# Surrogate-model predictions

formula; theory; remark; hole barrier from the first layer into the second [eV]
interface of BaHfₓTi₁₋ₓO₃ (x = 0.75) with BaₓSr₁₋ₓZrO₃ (x = 0.5) on PrScO₃(001); an ML model of a dielectric-dependent hybrid+SOC; this method failed a lab check; 0.24
interface of NaTaₓSb₁₋ₓO₃ (x = 0.25) with PbZrₓTi₁₋ₓO₃ (x = 0.25) on LaScO₃(001); an ML model of a dielectric-dependent hybrid+SOC; this method failed a lab check; -1.38
K0.5Ag0.5NbO3/Ba0.5Ca0.5Zr0.25Hf0.75O3 on BiGaO3(001); an ML model of a dielectric-dependent hybrid+SOC; this method failed a lab check; 0.81
interface of lead titanate with lead hafnate on BaZrO₃(001); an ML model of a dielectric-dependent hybrid+SOC; this method failed a lab check; 0.28
interface of KₓAg₁₋ₓNbO₃ (x = 0.5) with sodium antimonate on PbTiO₃(001); an ML model of a dielectric-dependent hybrid+SOC; this method failed a lab check; 1.10
interface of Ca₀.₅Pb₀.₅Zr₀.₅Hf₀.₅O₃ with potassium metaantimonate on Ca₀.₅Pb₀.₅Zr₀.₅Hf₀.₅O₃(001); an ML model of a dielectric-dependent hybrid+SOC; this method failed a lab check; 1.24
interface of β-AlInₓGa₁₋ₓO₃ (x = 0.25) with β-AlGaO₃ on β-Al₁.₂₅Ga₀.₇₅O₃(001); an ML model of a dielectric-dependent hybrid+SOC; this method failed a lab check; 0.05
interface of β-Al₁.₅In₀.₂₅Ga₀.₂₅O₃ with β-Al₀.₂₅In₀.₅Ga₁.₂₅O₃ on β-Al₁.₂₅Ga₀.₇₅O₃(010); an ML model of a dielectric-dependent hybrid+SOC; this method failed a lab check; -0.40
interface of strontium germanate with sodium tantalate on SrSnO₃(001); an ML model of a dielectric-dependent hybrid+SOC; this method failed a lab check; 0.36
interface of BaₓPb₁₋ₓTiO₃ (x = 0.5) with Ba₀.₅Pb₀.₅Hf₀.₇₅Ti₀.₂₅O₃ on KTaO₃(001); an ML model of a dielectric-dependent hybrid+SOC; this method failed a lab check; 0.13
interface of β-(AlₓGa₁₋ₓ)₂O₃ (x = 0.625) with β-Al₀.₇₅In₀.₅Ga₀.₇₅O₃ on β-Al₁.₅Ga₀.₅O₃(2̄01); an ML model of a dielectric-dependent hybrid+SOC; this method failed a lab check; -0.68
interface of SrZrₓHf₁₋ₓO₃ (x = 0.5) with lanthanum scandate on KNbO₃(001); an ML model of a dielectric-dependent hybrid+SOC; this method failed a lab check; -0.56